monolayer MoSSe (Se side down) on Ru(10-11); ML-r2SCAN+rVV10 with HSE06 band edges (remark: this method failed a lab check); electron barrier 0.98 eV
monolayer GaTe on AuAl2(111); ML-r2SCAN+rVV10 with HSE06 band edges (remark: this method failed a lab check); electron barrier 0.56 eV
NiSi₂ (110)/ML Bi₂Se₃ contact; ML-r2SCAN+rVV10 with HSE06 band edges (remark: this method failed a lab check); electron barrier -0.69 eV
monolayer arsenene on Co(10-10); ML-r2SCAN+rVV10 with HSE06 band edges (remark: this method failed a lab check); electron barrier 0.82 eV